Machine-learning estimates, not calculations

cubic KMgF3 (110)/cubic SrTiO3 (100) / ML-predicted r²SCAN+rVV10 / work of separation: 0.96 J/m²
rhombohedral NaInS2 (10-14)/cubic ScAuSn (110) / ML-predicted r²SCAN+rVV10 / work of separation: 1.03 J/m²
Pm-3m PrCd(100) on Fm-3m Pd(110) / ML-predicted r²SCAN+rVV10 / work of separation: 4.58 J/m²
trigonal Ti3O (0001)/orthorhombic TlI (010) / ML-predicted r²SCAN+rVV10 (remark: this method failed a lab check: work of separation) / work of separation: 1.42 J/m²
Fm-3m ZrN(100) on Fm-3m CdO(100) / ML-predicted r²SCAN+rVV10 (remark: this method failed a lab check: work of separation) / work of separation: 3.08 J/m²
cubic HfIr3 (100)/cubic ThSe (100) / ML-predicted r²SCAN+rVV10 / work of separation: 3.66 J/m²
cubic Pb (111)/cubic VRh3 (111) / ML-predicted r²SCAN+rVV10 / work of separation: 2.6 J/m²
trigonal Ti3O (0001)/rhombohedral Bi2GeTe4 (0001) / ML-predicted r²SCAN+rVV10 (remark: this method failed a lab check: work of separation) / work of separation: 1.9 J/m²
tetragonal TiAl (110)/orthorhombic Bi2Al4O9 (001) / ML-predicted r²SCAN+rVV10 (remark: this method failed a lab check: work of separation) / work of separation: 1.32 J/m²
Nb(110) on YAlO3(100) (orthorhombic perovskite structure) / ML-predicted r²SCAN+rVV10 (remark: this method failed a lab check: a work of adhesion's change between two substrates) / work of separation: 1.89 J/m²
Tl (0001) in contact with zircon-type ZrSiO4 (100) / ML-predicted r²SCAN+rVV10 (remark: this method failed a lab check: a work of adhesion's change between two substrates) / work of separation: 0.49 J/m²
tetragonal TiAl3 (001)/trigonal CaCd2As2 (0001) / ML-predicted r²SCAN+rVV10 (remark: this method failed a lab check: work of separation) / work of separation: 1.66 J/m²
Na(110) on Ta-ended Ta2N(0001) (ε-Fe2N structure) / ML-predicted r²SCAN+rVV10 (remark: this method has passed no lab check, and failed one on pairs that react) / work of separation: 1.61 J/m²
hexagonal MoP (10-11)/cubic Mo (100) / ML-predicted r²SCAN+rVV10 / work of separation: 4.51 J/m²
hexagonal LaZn5 (10-10)/trigonal HfS2 (0001) / ML-predicted r²SCAN+rVV10 (remark: this method failed a lab check: work of separation) / work of separation: 1.22 J/m²
cubic NbN (100)/rhombohedral Ca2PI (0001) / ML-predicted r²SCAN+rVV10 (remark: this method failed a lab check: work of separation) / work of separation: 0.36 J/m²
I-43d Y2C3(100) on Pm-3m ScPt3(100) / ML-predicted r²SCAN+rVV10 / work of separation: 3.24 J/m²
cubic NbN (100)/tetragonal MnAl (001) / ML-predicted r²SCAN+rVV10 / work of separation: 2.86 J/m²
cubic ScPt3 (110)/cubic LaSn3 (110) / ML-predicted r²SCAN+rVV10 / work of separation: 3.47 J/m²
tetragonal Ta2Ni (110)/orthorhombic Ru4Si3 (010) / ML-predicted r²SCAN+rVV10 / work of separation: 5.07 J/m²
monoclinic MoTe2 (001)/monoclinic Ni3Sn4 (20-1) / ML-predicted r²SCAN+rVV10 / work of separation: 0.7 J/m²
orthorhombic Nb2C (100)/rhombohedral MgCN2 (01-12) / ML-predicted r²SCAN+rVV10 (remark: this method failed a lab check: work of separation) / work of separation: 1.31 J/m²
hexagonal NbSe2 (0001)/cubic K3OI (110) / ML-predicted r²SCAN+rVV10 (remark: this method failed a lab check: work of separation) / work of separation: 0.41 J/m²
hexagonal Ti5Si3 (10-10)/hexagonal AlTi4N3 (0001) / ML-predicted r²SCAN+rVV10 / work of separation: 4.71 J/m²
rhombohedral RbErS2 (0001)/rhombohedral RbTbSe2 (11-20) / ML-predicted r²SCAN+rVV10 / work of separation: 0.32 J/m²
cubic PbSe (111)/tetragonal TlInTe2 (100) / ML-predicted r²SCAN+rVV10 / work of separation: 0.32 J/m²
InSe (0001) (P-6m2)/trigonal SrSb2O6 (11-20) / ML-predicted r²SCAN+rVV10 / work of separation: 0.3 J/m²
cubic FeCo (110)/cubic Fe3O4 (110) / ML-predicted r²SCAN+rVV10 / work of separation: 2.94 J/m²
orthorhombic Ga (001)/cubic NdZn (110) / ML-predicted r²SCAN+rVV10 / work of separation: 2.1 J/m²
hexagonal PdTe (10-10)/cubic ZnSe (110) / ML-predicted r²SCAN+rVV10 (remark: this method failed a lab check: work of separation) / work of separation: 0.63 J/m²
tetragonal Mo5Ge3 (101)/orthorhombic AlGaN2 (100) [wurtzite (11-20)] / ML-predicted r²SCAN+rVV10 (remark: this method failed a lab check: work of separation) / work of separation: 2.52 J/m²
orthorhombic Ru5Si3 (110)/tetragonal SmSF (001) / ML-predicted r²SCAN+rVV10 (remark: this method failed a lab check: work of separation) / work of separation: 1.97 J/m²